formula & method & remark & hole barrier from the first layer into the second [eV] \\
\hline
interface of PbSnO3 with Sr0.5Ca0.5ZrO3 on Ba0.5Sr0.5ZrO3(001) & an ML model of a dielectric-dependent hybrid with spin–orbit coupling & this method failed a lab check & 0.92 \\